Surrogate-model predictions for real and hypothetical materials

Nd3PbCrS7 (P63) by ML-r²SCAN and HSE06 -> vibrational part of the static dielectric constant 13
SbScSe₃ (P2₁/m, No. 11), calculated at 300 K by ML-r²SCAN+rVV10 -> CV 1.5 MJ/(m³ K)
P63/mmc Pm(0001) on I-42d ZnSnSb2(110) by ML-r²SCAN+rVV10 with HSE06 band edges (remark: this method failed a lab check; 4f levels left out) -> p-type SBH 0.2 eV
La2Ag2O5 (C2/m) by ML-r²SCAN -> imaginary dielectric function ε2(633 nm) 2
AsCFSSn (Pnma, No. 62) by ML-HSE06+D3 -> predicted band gap with SOC 2.2 eV
BeCa₄CrRbS₁₁Sn₂ (Pc, No. 7), calculated at 300 K by ML-r²SCAN+rVV10 -> CV 1.6 MJ/(m³ K)
BiLaO₈V₂ (Cc, No. 9) by ML-r²SCAN -> vibrational Helmholtz free energy at 100 K 63 meV atom⁻¹
In₆Sr₃Zn₂ (P6̄m2, No. 187) by ML-r²SCAN -> Poisson ratio (ν) 0.24